compound, space group, theory, result
thorium tungsten nitride (ThWN), "P21/m, no. 11", ML-r2SCAN, Young's modulus 234 GPa
Fm-3m ErAs(100) on I41md NbAs(001), -, ML-r²SCAN+rVV10, shortest distance across 2.63 Å
SrCo6As4, P-6m2, ML-r2SCAN, lowest plasma frequency 1.49 eV
ZnAlGaTe2S2, C2, ML-r²SCAN+rVV10 shifted to the HSE06 gap, refractive index at long wavelengths 2.58
La2PdGa10 intermetallic, "I4/mmm, no. 139", ML-r2SCAN, reflectance (633 nm) 61.7 %
LaAl3(BO3)4, "R32, no. 155", ML-r2SCAN, largest longitudinal g 59 mV m/N
barium bismuth indium telluride (Ba2BiInTe5), "Cmc21, no. 36", ML-r²SCAN+rVV10, bulk over shear modulus 1.92
SrMg4Pt intermetallic, "Pmma, no. 51", ML-r2SCAN, interband ε2 (1.5 eV) 15.6